Neural-network predictions for possibly hypothetical materials.

ML-DFT (r2SCAN) predicts that Zr₅Si₃B [P6₃/mcm] has a resistivity ρ at 300 K of 67 μΩ cm.

ML-DFT (r2SCAN) predicts that LuCo7Ir21Ru9 [Fmmm] has a rigidity modulus of 171 GPa.

ML-r²SCAN with HSE06's shift predicts that amorphous Sb26Ge11Se52Te11 (remark: a learned potential made the glass; this method failed a lab check) has a predicted Tauc gap of 1.35 eV.

ML-DFT (r2SCAN) gives the germanium(110)/ZrPd₃ interface an interfacial energy per unit area (γ_int) of 0.86 J/m².

ML-DFT (r2SCAN) gives a-Ta₀.₅₄Si₀.₂₉Y₀.₀₉Ti₀.₀₈O₁.₃₃N₀.₆ (remark: a learned potential made the glass) a predicted band gap (tail states included) of 2.45 eV.

ML-HSE06+SOC predicts that the interface of In₀.₆₂₅Ga₀.₃₇₅As₀.₄₃₇₅P₀.₅₆₂₅ with Zn₀.₈₇₅Cd₀.₁₂₅Se (substrate: In₀.₆₂₅Ga₀.₃₇₅P(001)) (remark: this method failed a lab check) has a conduction-band offset (Zn₀.₈₇₅Cd₀.₁₂₅Se minus In₀.₆₂₅Ga₀.₃₇₅As₀.₄₃₇₅P₀.₅₆₂₅) of 0.24 eV.

ML-DFT (r2SCAN) predicts that Mg₄Pd₂Zr [P4/mmm] has an enthalpy of formation of -0.39 eV atom⁻¹.

ML-hybrid DFT (HSE06) predicts that amorphous Ti67Y26Al7 oxynitride with 26% N (remark: a learned potential made the glass) has a predicted band gap (tail states included) of 3.21 eV.

an ML model of a dielectric-dependent hybrid+SOC gives the interface of barium titanate with La₀.₅Bi₀.₅Sc₀.₅Lu₀.₅O₃ (substrate: SrHf₀.₅Sn₀.₅O₃(001)) (remark: this method failed a lab check) a conduction-band offset (La₀.₅Bi₀.₅Sc₀.₅Lu₀.₅O₃ minus BaTiO₃) of 1.44 eV.

ML-r²SCAN+rVV10 with HSE06 band edges gives rhombohedral trifluoride-type aluminum fluoride (101̄0) with a Pt₃Sn(111) overlayer a Schottky barrier height for electrons of 2.71 eV.

ML-HSE06+SOC gives GaAs/AlAs0.5625P0.4375 on GaAs0.6875P0.3125(001) (remark: this method failed a lab check) a valence-band offset (GaAs minus AlAs₀.₅₆₂₅P₀.₄₃₇₅) of 0.85 eV.

ML-DFT (r2SCAN) gives a (010)-oriented InGaZnPt₅ surface [Pnma] a surface energy of 1.45 J/m².

ML-DFT (r2SCAN) predicts that LaY₂Hf₆ [P6/mmm] has an enthalpy of formation of 0.10 eV atom⁻¹.

ML-r²SCAN+rVV10 predicts that Cu3Au(111) on Ga2O3(0001) (corundum structure) (remark: this method failed a lab check) has an interfacial cleavage energy of 1.24 J/m².

ML-r²SCAN+rVV10 gives amorphous Ti79Ge11Ta10 oxide (remark: a learned potential made the glass) an energy of formation of -3.09 eV atom⁻¹.

ML-r²SCAN with HSE06 band edges gives an Au interstitial (Auᵢ) in Au₃NbS₄ [P4̄3m] (defect formation energy minimized over growth conditions) (remark: further charges may be stable) a defect formation enthalpy with the Fermi energy at midgap of 1.20 eV.